Machine-learning estimates, not calculations

ML-HSE06 hybrid DFT predicts that the Nᵢ–Niᵢ pair in Si-I (remark: shallow levels aren't counted) has an ε(0/+1) − E_v of 0.5 eV. ML-predicted HSE06 hybrid DFT predicts that the P_O–v_O pair in monoclinic HfO₂ (remark: shallow levels aren't counted) has an ε(0/+1) − E_v of 4.34 eV. surrogate HSE06 hybrid DFT predicts that Ag on Zr's site next to Si on Hf's site in HfZrO4 (Pc) (an ordered alloy) (remark: shallow levels aren't counted) has an ε(0/+1) − E_v of 0.68 eV. ML-predicted HSE06 hybrid DFT predicts that Ag on Al's site next to Si on O's site in θ-Al2O3 (C2/m) (remark: shallow levels aren't counted) has an ε(0/+1) − E_v of 2.56 eV. surrogate HSE06 hybrid DFT predicts that the Ga_N–Beᵢ pair in alpha-GaN (remark: shallow levels aren't counted) has an ε(+4/+6) − E_v of 0.16 eV. estimated HSE06 hybrid DFT predicts that B on Ge's site next to interstitial N in alpha-quartz GeO2 (P3121) (remark: shallow levels aren't counted) has an ε(+1/+2) − E_v of 0.87 eV. ML-predicted HSE06 hybrid DFT gives the Li_Si–P_Si pair in α-quartz SiO₂ (P3₂21, no. 154) (remark: shallow levels aren't counted) an ε(+1/+2) − E_v of 0.38 eV. ML-HSE06 hybrid DFT predicts that the Fe_Al–S_N pair in wurtzite AlN (P6₃mc, no. 186) (remark: shallow levels aren't counted) has an ε(-1/0) − E_v of 5.57 eV. estimated HSE06 hybrid DFT gives the Br_O–Hf_In pair in cubic In₂O₃ (remark: shallow levels aren't counted) an ε(+2/+4) − E_v of 0.09 eV. ML-estimated HSE06 hybrid DFT predicts that the v_Mg–Cuᵢ pair in rock-salt MgO (remark: shallow levels aren't counted) has an ε(+1/+2) − E_v of 0.08 eV. surrogate HSE06 hybrid DFT predicts that the B_Si–Na_Si pair in beta-Si₃N₄ (P6₃/m, no. 176) (remark: shallow levels aren't counted) has an ε(-1/0) − E_v of 1.12 eV. ML-HSE06 hybrid DFT gives the Pt_C–Hᵢ pair in 4H-SiC (P6₃mc, no. 186) (remark: shallow levels aren't counted) an ε(-1/0) − E_v of 2.07 eV. estimated HSE06 hybrid DFT gives the F_Ge–Zr_Ge pair in Ge-I (remark: shallow levels aren't counted) an ε(-1/0) − E_v of 0.48 eV. ML-HSE06 hybrid DFT gives the Nb_Ga–Sb_Ga pair in InGaZnO₄ (indium gallium zinc oxide) (P2/m, no. 10) (atomically ordered alloy) (remark: shallow levels aren't counted) an ε(+2/+3) − E_v of 2.85 eV. ML-estimated HSE06 hybrid DFT predicts that Si on O's site next to interstitial vanadium (V, which isn't a vacancy) in beta-Ga2O3 (C2/m) (remark: shallow levels aren't counted) has an ε(+1/+2) − E_v of 2.38 eV. surrogate HSE06 hybrid DFT gives Al on W's site next to a vacancy of W in 2H-WS2 (P63/mmc) (remark: shallow levels aren't counted) an ε(-3/-2) − E_v of 0.86 eV. surrogate HSE06 hybrid DFT gives the Ag_Zn–C_O pair in wurtzite ZnO (remark: shallow levels aren't counted) an ε(-1/0) − E_v of 1.89 eV. estimated HSE06 hybrid DFT predicts that the v_O–Fᵢ pair in monoclinic ZrO₂ (P2₁/c, no. 14) (remark: shallow levels aren't counted) has an ε(-1/0) − E_v of 4.38 eV. estimated HSE06 hybrid DFT gives the F_N–Cᵢ pair in h-BN (remark: shallow levels aren't counted) an ε(+1/+2) − E_v of 0.62 eV. surrogate HSE06 hybrid DFT predicts that interstitial Cr next to interstitial Li in ceria (CeO2) (Fm-3m) (remark: shallow levels aren't counted) has an ε(+4/+5) − E_v of 1.37 eV. estimated HSE06 hybrid DFT predicts that C on O's site next to interstitial F in cubic Y2O3 (Ia-3) (remark: shallow levels aren't counted) has an ε(+3/+5) − E_v of 2.13 eV. ML-HSE06 hybrid DFT predicts that F on As's site next to interstitial Ni in zinc-blende GaAs (F-43m) (remark: shallow levels aren't counted) has an ε(-2/0) − E_v of 1.23 eV.